* Immm Rb2PtS2(011) on P42/mnm SnO2(100): ML-r2SCAN+rVV10 with HSE06 band edges valence offset (film less substrate) 3.05 eV
* SrO2 (001) (I4/mmm)/ZrSiO4 (110) (I41/amd): ML-r2SCAN+rVV10 with HSE06 band edges valence offset (film less substrate) 2.65 eV
* TaVO5 (010) (Pnma)/Zr3SiO8 (001) (I-42m): ML-r2SCAN+rVV10 with HSE06 band edges valence offset (film less substrate) -0.15 eV
* CsICl2 (01-12) (R-3m)/Bi2O2Te (101) (I4/mmm): ML-r2SCAN+rVV10 with HSE06 band edges valence offset (film less substrate) -2.33 eV
* SrF2 (111) (Fm-3m)/AlInAs2 (001) (P-4m2) [zincblende (100)]: ML-r2SCAN+rVV10 with HSE06 band edges valence offset (film less substrate) -5.59 eV
* SrO2 (001) (I4/mmm)/GaSb (110) (F-43m): ML-r2SCAN+rVV10 with HSE06 band edges valence offset (film less substrate) -1.74 eV
* CdS (110) (F-43m)/AlF3 (10-14) (R-3c): ML-r2SCAN+rVV10 with HSE06 band edges valence offset (film less substrate) 5.34 eV
* Fm-3m K2SnCl6(100) on R-3c Al2O3(11-23), fit 2: ML-r2SCAN+rVV10 with HSE06 band edges valence offset (film less substrate) -0.85 eV